Neural-network predictions

With ML-DFT-r2SCAN, we obtain for amorphous SiO<sub>2</sub>/HfO<sub>2</sub> with a mixed-oxide dipole layer (75% Sc, 25% La) (remark: a learned potential made the glass; this method failed a lab check; the HfO2 is largely crystalline) a ΔV<sub>th</sub> of -0.28 V.
With ML-DFT-r2SCAN, we obtain for amorphous SiO2/HfO2 with an oxide layer of 75% C and 25% Y (remark: a learned potential made the glass; this method failed a lab check; the HfO2 is largely crystalline) a ΔV<sub>th</sub> of -0.50 V.
Calculations on amorphous SiO<sub>2</sub>/HfO<sub>2</sub> with a mixed-oxide dipole layer (75% Ba, 25% Pm) with ML-DFT-r2SCAN (remark: a learned potential made the glass; this method failed a lab check; the HfO2 is largely crystalline) yield a ΔV<sub>th</sub> of -1.19 V.
With ML-DFT-r2SCAN, we obtain for amorphous SiO2/HfO2 with an oxide layer of 75% Pa and 25% Ga (remark: a learned potential made the glass; this method failed a lab check; the HfO2 is largely crystalline) a ΔV<sub>th</sub> of -0.13 V.
With ML-DFT-r2SCAN, we obtain for amorphous SiO<sub>2</sub>/HfO<sub>2</sub> with a mixed-oxide dipole layer (50% Be, 50% Nd) (remark: a learned potential made the glass; this method failed a lab check; the HfO2 is largely crystalline) a ΔV<sub>th</sub> of -0.31 V.
With ML-DFT-r2SCAN, we obtain for a stack with a mixed oxide of neodymium (50%) and scandium (50%) between amorphous SiO<sub>2</sub> and amorphous HfO<sub>2</sub> at a coverage of 3.6×10¹⁴ cations/cm² (remark: a learned potential made the glass; this method failed a lab check; the HfO2 is largely crystalline) a ΔV<sub>th</sub> of -0.38 V.
Calculations on amorphous SiO<sub>2</sub>/HfO<sub>2</sub> with a mixed-oxide dipole layer (75% Ba, 25% Ca) with ML-DFT-r2SCAN (remark: a learned potential made the glass; this method failed a lab check; the HfO2 is largely crystalline) yield a ΔV<sub>th</sub> of -1.28 V.
With ML-DFT-r2SCAN, we obtain for amorphous SiO<sub>2</sub>/HfO<sub>2</sub> with a mixed-oxide dipole layer (50% Al, 50% Tl) (remark: a learned potential made the glass; this method failed a lab check; the HfO2 is largely crystalline) a ΔV<sub>th</sub> of -0.73 V.
Calculations on amorphous SiO<sub>2</sub>/HfO<sub>2</sub> with a mixed-oxide dipole layer (50% Al, 50% Nd) with ML-DFT-r2SCAN (remark: a learned potential made the glass; this method failed a lab check; the HfO2 is largely crystalline) yield a ΔV<sub>th</sub> of -0.31 V.
With ML-DFT-r2SCAN, we obtain for amorphous SiO<sub>2</sub>/HfO<sub>2</sub> with a mixed-oxide dipole layer (75% Yb, 25% Ga) (remark: a learned potential made the glass; this method failed a lab check; the HfO2 is largely crystalline) a ΔV<sub>th</sub> of -0.18 V.
With ML-DFT-r2SCAN, we obtain for amorphous SiO<sub>2</sub>/HfO<sub>2</sub> with a mixed-oxide dipole layer (50% Gd, 50% Sn) (remark: a learned potential made the glass; this method failed a lab check; the HfO2 is largely crystalline) a ΔV<sub>th</sub> of -0.23 V.
With ML-DFT-r2SCAN, we obtain for amorphous SiO<sub>2</sub>/HfO<sub>2</sub> with a mixed-oxide dipole layer (75% Pm, 25% In) (remark: a learned potential made the glass; this method failed a lab check; the HfO2 is largely crystalline) a ΔV<sub>th</sub> of -0.46 V.
With ML-DFT-r2SCAN, we obtain for amorphous SiO<sub>2</sub>/HfO<sub>2</sub> with a mixed-oxide dipole layer (75% Ag, 25% Pb) (remark: a learned potential made the glass; this method failed a lab check; the HfO2 is largely crystalline) a ΔV<sub>th</sub> of -0.93 V.
With ML-DFT-r2SCAN, we obtain for amorphous SiO<sub>2</sub>/HfO<sub>2</sub> with a mixed-oxide dipole layer (75% Ta, 25% Sn) (remark: a learned potential made the glass; this method failed a lab check; the HfO2 is largely crystalline) a ΔV<sub>th</sub> of -0.22 V.
With ML-DFT-r2SCAN, we obtain for amorphous SiO<sub>2</sub>/HfO<sub>2</sub> with a mixed-oxide dipole layer (50% Ba, 50% Ta) (remark: a learned potential made the glass; this method failed a lab check; the HfO2 is largely crystalline) a ΔV<sub>th</sub> of -0.78 V.
Calculations on amorphous SiO<sub>2</sub>/HfO<sub>2</sub> with a mixed-oxide dipole layer (50% Dy, 50% Po) with ML-DFT-r2SCAN (remark: a learned potential made the glass; this method failed a lab check; the HfO2 is largely crystalline) yield a ΔV<sub>th</sub> of -0.72 V.
With ML-DFT-r2SCAN, we obtain for a stack with a mixed oxide of tantalum (50%) and tungsten (50%) between amorphous SiO<sub>2</sub> and amorphous HfO<sub>2</sub> at a coverage of 3.6×10¹⁴ cations/cm² (remark: a learned potential made the glass; this method failed a lab check; the HfO2 is largely crystalline) a ΔV<sub>th</sub> of -0.23 V.
Calculations on amorphous SiO2/HfO2 with an oxide layer of 50% Eu and 50% Gd with ML-DFT-r2SCAN (remark: a learned potential made the glass; this method failed a lab check; the HfO2 is largely crystalline) yield a ΔV<sub>th</sub> of -0.45 V.
Calculations on amorphous SiO<sub>2</sub>/HfO<sub>2</sub> with a mixed-oxide dipole layer (75% Y, 25% Eu) with ML-DFT-r2SCAN (remark: a learned potential made the glass; this method failed a lab check; the HfO2 is largely crystalline) yield a ΔV<sub>th</sub> of -0.41 V.
Calculations on amorphous SiO<sub>2</sub>/HfO<sub>2</sub> with a mixed-oxide dipole layer (75% Sr, 25% Dy) with ML-DFT-r2SCAN (remark: a learned potential made the glass; this method failed a lab check; the HfO2 is largely crystalline) yield a ΔV<sub>th</sub> of -1.00 V.
Calculations on amorphous SiO<sub>2</sub>/HfO<sub>2</sub> with a mixed-oxide dipole layer (50% Pr, 50% Pb) with ML-DFT-r2SCAN (remark: a learned potential made the glass; this method failed a lab check; the HfO2 is largely crystalline) yield a ΔV<sub>th</sub> of -0.79 V.
Calculations on amorphous SiO<sub>2</sub>/HfO<sub>2</sub> with a mixed-oxide dipole layer (50% Mg, 50% Ti) with ML-DFT-r2SCAN (remark: a learned potential made the glass; this method failed a lab check; the HfO2 is largely crystalline) yield a ΔV<sub>th</sub> of -0.18 V.
With ML-DFT-r2SCAN, we obtain for amorphous SiO2/HfO2 with an oxide layer of 50% Gd and 50% Sr (remark: a learned potential made the glass; this method failed a lab check; the HfO2 is largely crystalline) a ΔV<sub>th</sub> of -0.86 V.
With ML-DFT-r2SCAN, we obtain for amorphous SiO<sub>2</sub>/HfO<sub>2</sub> with a mixed-oxide dipole layer (75% Te, 25% Mg) (remark: a learned potential made the glass; this method failed a lab check; the HfO2 is largely crystalline) a ΔV<sub>th</sub> of -0.73 V.
Calculations on amorphous SiO<sub>2</sub>/HfO<sub>2</sub> with a mixed-oxide dipole layer (75% Sr, 25% Ti) with ML-DFT-r2SCAN (remark: a learned potential made the glass; this method failed a lab check; the HfO2 is largely crystalline) yield a ΔV<sub>th</sub> of -0.92 V.
With ML-DFT-r2SCAN, we obtain for amorphous SiO2/HfO2 with an oxide layer of 75% V and 25% Ag (remark: a learned potential made the glass; this method failed a lab check; the HfO2 is largely crystalline) a ΔV<sub>th</sub> of -0.43 V.
With ML-DFT-r2SCAN, we obtain for amorphous SiO<sub>2</sub>/HfO<sub>2</sub> with a mixed-oxide dipole layer (50% Sr, 50% Ti) (remark: a learned potential made the glass; this method failed a lab check; the HfO2 is largely crystalline) a ΔV<sub>th</sub> of -0.63 V.
With ML-DFT-r2SCAN, we obtain for amorphous SiO2/HfO2 with an oxide layer of 75% Mg and 25% Mo (remark: a learned potential made the glass; this method failed a lab check; the HfO2 is largely crystalline) a ΔV<sub>th</sub> of -0.28 V.
Calculations on amorphous SiO<sub>2</sub>/HfO<sub>2</sub> with a mixed-oxide dipole layer (50% Ra, 50% Ca) with ML-DFT-r2SCAN (remark: a learned potential made the glass; this method failed a lab check; the HfO2 is largely crystalline) yield a ΔV<sub>th</sub> of -1.06 V.
Calculations on amorphous SiO<sub>2</sub>/HfO<sub>2</sub> with a mixed-oxide dipole layer (75% Eu, 25% Rb) with ML-DFT-r2SCAN (remark: a learned potential made the glass; this method failed a lab check; the HfO2 is largely crystalline) yield a ΔV<sub>th</sub> of -0.85 V.
Calculations on amorphous SiO<sub>2</sub>/HfO<sub>2</sub> with a mixed-oxide dipole layer (75% Nd, 25% Lu) with ML-DFT-r2SCAN (remark: a learned potential made the glass; this method failed a lab check; the HfO2 is largely crystalline) yield a ΔV<sub>th</sub> of -0.50 V.
With ML-DFT-r2SCAN, we obtain for amorphous SiO<sub>2</sub>/HfO<sub>2</sub> with a mixed-oxide dipole layer (75% Cs, 25% La) (remark: a learned potential made the glass; this method failed a lab check; the HfO2 is largely crystalline) a ΔV<sub>th</sub> of -1.87 V.